Q: What does ML-DFT (r2SCAN) give for Mg4Ta3Cr6Ga2C6 (space group No. 12)?
A: The volume is 13.0 Å³ per atom.

Task: estimate the ML-DFT-PBEsol result for Mn3Pt (space group No. 139).
Answer: volume 12.1 Å³ per atom

Task: estimate the ML-r²SCAN+rVV10 result for GaP2C5N11 (space group Pmmm).
Answer: volume 14.9 Å³ per atom

Task: estimate the ML-DFT (r2SCAN) result for AlMoGa3 (space group P63/mmc).
Answer: volume 16.6 Å³ per atom

Q: What does ML-DFT (r2SCAN) give for Fe4BRh7Au (space group No. 47)?
A: The volume is 13.3 Å³ per atom.

Task: estimate the ML-DFT-PBEsol result for Al5O2 (space group No. 12).
Answer: volume 13.2 Å³ per atom

Q: What does ML-r²SCAN+rVV10 give for Cs2Sr6Ac3Pa3TeAs18 (space group P2)?
A: The volume is 29.4 Å³ per atom.

Q: What does ML-r²SCAN+rVV10 give for Tl4Bi2S5 (space group No. 62)?
A: The volume is 27.4 Å³ per atom.